Machine-learning estimates, not calculations

ML-predicted r2SCAN+rVV10 predicts that the Fd3̄m LuIr₂(100)/Fd3̄m YNi₂(100) interface has a work of separation of 5.23 J m⁻².

ML-predicted r2SCAN+rVV10 gives the Sb(0001)/β-YF3-type YF₃(111) interface (remark: this method failed a lab check: a work of adhesion's change between two substrates) a work of separation of 0.28 J m⁻².